| Compound | Space group | System | Theory | Remark | Result |
|---|---|---|---|---|---|
| monoclinic Ga1 P1 Zn1 | C2 | (001) slab, from the bulk band edges | ML-HSE06 hybrid DFT | - | ionization energy 4.60 eV |
| tetragonal Fe2 Ir2 O7 | I-42m | (102) slab | ML-r2SCAN meta-GGA | - | surface energy 1.45 J/m² |
| La4Pd12Au | Im-3m | - | ML-r2SCAN meta-GGA | - | plasma frequency 3.39 eV |
| LaMg2(110) (Fd-3m)/aluminum nitride (11-20) (P63mc) interface | - | - | ML-r²SCAN+rVV10 | this method failed a lab check | work of separation 1.85 J/m² |
| a-Te0.82Ba0.18 | - | - | ML-r²SCAN with HSE06's shift | a learned potential made the glass; this method failed a lab check | predicted Tauc gap 0.95 eV |
| monolayer ZrSe2 on HfTe2 | - | - | ML-r²SCAN+rVV10 with HSE06 band edges | this method failed a lab check | electron barrier 0.23 eV |
| Sr4CdO5 | I4/m | - | ML-r²SCAN, without spin-orbit coupling, over all directions | - | electron effective mass 0.37 electron masses |
| a-Si0.7La0.26B0.04O1.85 | - | - | ML-r²SCAN+rVV10 | a learned potential made the glass | Young's modulus 66 GPa |
| rhombohedral Al9 In1 P8 Te3 | R3c | (0001) slab, from the bulk band edges | ML-r2SCAN meta-GGA | - | ionization energy 5.37 eV |
| amorphous W oxynitride with 32% N | - | - | ML-r²SCAN+rVV10 | a learned potential made the glass | density 7.19 g/cm³ |
| orthorhombic Ba2 N1 Zn1 | Cmcm | - | ML-r²SCAN, quasi-harmonic to first order | - | mean linear thermal expansion at 300 K by r2SCAN 19.7 10⁻⁶/K |
| monoclinic H2 O28 S6 Si3 Te1 | P21 | - | ML-r²SCAN and r²SCAN+rVV10 | - | static dielectric constant 6.6 |
| triclinic B7 Cs1 Li4 Na2 O14 | P-1 | - | ML-r2SCAN meta-GGA | - | hole mass 14.4 m_e |
| tetragonal Ni1 Pt15 Zn4 | P4/mmm | (100) slab | ML-r2SCAN meta-GGA | - | surface energy 1.93 J/m² |
| Ta0.47Ga0.26Ge0.18In0.09 metallic glass | - | - | ML-r²SCAN with HSE06's shift | a learned potential made the glass; this method failed a lab check | predicted Tauc gap 2.39 eV |
| Sr2SeBr2 | P-3m1 | - | ML-r²SCAN+rVV10 | - | mean lattice thermal conductivity with one isotope of each element at 300 K by the Boltzmann equation in r2SCAN 2.58 W/(m K) |
| orthorhombic Mn1 O8 Ta2 Te1 | Cmmm | (010) slab, from the bulk band edges | ML-r²SCAN+U | - | ionization energy 5.78 eV |
| K0.5Ag0.5TaO3/Ba0.5Sr0.5Sn0.5Ti0.5O3 heterojunction, coherently strained to (001)-oriented KTaO3 | - | - | an ML model of a dielectric-dependent hybrid with spin–orbit coupling | this method failed a lab check | electron barrier from the first layer into the second 1.25 eV |
| Co(Be) alloy at 800 K | - | - | ML-r2SCAN meta-GGA | - | free energy of segregation to grain boundaries -0.31 eV |
| MgZnMo2Se8 | I-4 | - | ML-r2SCAN meta-GGA | - | electronic permittivity by r2SCAN 9.0 |
| In3ZrPt4 | Im-3m | - | ML-r2SCAN meta-GGA | - | bulk modulus 158 GPa |
| Ga24CGe5O48 | P2/m | (101) surface | ML-r2SCAN meta-GGA | - | ionization energy 7.91 eV |
| orthorhombic F3 Y1 | Pnma | O-for-F substitution | ML-DD-RSH-CAM | further charges may be stable | transition level above valence band (+1/0) 3.99 eV |
| monoclinic Al1 Ir3 Re2 | Cm | - | ML-r2SCAN meta-GGA | - | formation energy -0.39 eV per atom |
| Na11Ir4Tl9 | Cmmm | (100) surface | ML-r2SCAN meta-GGA | - | work function 2.64 eV |
| orthorhombic Al1 Si1 Zr2 | Amm2 | (001) slab | ML-r2SCAN meta-GGA | - | work function 3.07 eV |
| trigonal Cd1 Mn1 S2 | P3m1 | neutral vacancy on the S sublattice, S-rich | ML-r²SCAN+rVV10 | - | formation energy 3.09 eV |
| amorphous Ta51Ti25Hf24 oxide | - | - | ML-r²SCAN+rVV10 | a learned potential made the glass | Young's modulus 107 GPa |
| triclinic In1 Na1 O7 Sb2 | P-1 | - | ML-r²SCAN+U | - | hole mass 6.2 m_e |
| P63mc ZnO(0001)A on Fm-3m CaS(100) | - | - | ML-r²SCAN+rVV10 with HSE06 band edges | - | valence offset (film less substrate) -0.70 eV |
| cubic Ba1 Se1 | Fm-3m | N-for-Se substitution | ML-r²SCAN+rVV10 with HSE06 band edges | further charges may be stable | transition level above valence band (0/-1) 1.79 eV |
| cubic Al1 P4 S4 Ti4 | F-43m | - | ML-HSE06 hybrid DFT | - | predicted band gap 0.00 eV |